All values below are estimates from a machine-learned model of what the named method would give, not calculations or measurements. Some random noise has been added.

Entry for Ag(111) bonded to IrO₂(110) (rutile structure) with a sheet density of 6.4e14 F atoms per cm² in between (remark: this method has passed no lab check, and failed one on pairs that react): surrogate r2SCAN+rVV10 relaxed separation work (lower of the values for leaving the impurity on the film or on the substrate) = 1.94 J/m^2.
Density functional theory with surrogate r²SCAN puts the segregation energy (dopant energy at the best interface site minus that inside the semiconductor) for the Pt₂Si/Si(110) heterointerface hosting an extra Fe atom between lattice sites (remark: an idealized interface) at -1.3 eV.
Note on the RuAl(110)/NaCl(110) (rock salt structure) interface with 9.1 N atoms per square nanometre (remark: not checked against measurements): relaxed separation energy per unit area with surrogate r²SCAN is 0.07 J/m^2.
For an interstitial Ta atom bound to the vacancy-centred N2V cluster in diamond-cubic Ge (Fd-3m), we find the surrogate HSE06 incremental binding energy (separate cluster and interstitial minus the combined complex, all neutral) to be 5.0 eV.
For Mn on In's site next to interstitial Sc in zinc-blende InP (F-43m), we find the surrogate HSE06 E_bind for neutral pair from neutral constituents (positive means attraction) to be 1.3 eV.
Based on surrogate r²SCAN, the relaxed separation work for an overlayer of Pt(111) on IrO₂(110) (rutile structure) with 3.8 atoms/nm² of F at the buried interface (remark: not checked against measurements) is estimated at about 0.7 J/m^2.
Method: surrogate HSE06; property: pair binding energy (positive means attraction) for neutral defects; structure: C on La's site next to N on O's site in hexagonal La2O3 (P-3m1); value: 3.7 eV.
At the surrogate HSE06 level, the pairing energy (energy cost of separating the pair) for neutral pair from neutral constituents for Br on O's site next to interstitial Cr in tetragonal SrTiO3 (I4/mcm) is about 0.3 eV.
Modelling V_O-Ti_i in ceria (CeO2) (Fm-3m) with surrogate HSE06, one finds that the association energy (neutral defects, > 0 is attractive) is 1.9 eV.
Within the surrogate HSE06 approximation, the interstitial trapping energy (energy before capture minus energy after, neutral charge states throughout) for an extra Ni atom between lattice sites added to a vacancy decorated with three C on adjacent substitutional sites in Ge takes the value 2.6 eV.
For the segregation energy (final minus initial energy as the dopant leaves the semiconductor interior for the best interface site) for the Sc₅Si₃/Si(111) interface with one B atom in an interstitial position (remark: an idealized interface), the surrogate r²SCAN value is -2.8 eV.
Surrogate HSE06 puts the binding energy (positive if they attract) (between neutral defects) for a complex of Pt in an interstitial position and Ru in an interstitial position (Ptᵢ–Ruᵢ) in diamond-cubic germanium (#227) at 0.8 eV.
The table lists the surrogate HSE06 pairing energy for neutral pair from neutral constituents (energy released on pairing) for an interstitial iron atom paired with an interstitial manganese atom in Ge as 1.67 eV.
Surrogate HSE06 | a nearest-neighbor C_i–Sn_Si pair in zinc-blende SiGe (an ordered alloy) | binding energy of the complex (neutral pair from neutral constituents, positive if bound) | about 0.2 eV
For an overlayer of Sb(0001) on C-terminated W₂C(110) (ζ-Fe2N structure) with H at 0.50 monolayer coverage at the buried interface (remark: this method has passed no lab check, and failed one on pairs that react), surrogate r2SCAN+rVV10 gives the relaxed separation energy per unit area as 1.2 J/m^2.
For a single C interstitial at the interface that Ge(110) forms with YIn (remark: an idealized interface), the energy of segregation (dopant at the optimal interface site minus dopant in the semiconductor) expected from surrogate r²SCAN is -2.2 eV.
At the surrogate HSE06 level, the binding energy (positive if they attract) (between neutral defects) for Ba on Si's site next to interstitial Mn in diamond cubic Si (Fd-3m) is 2.4 eV.
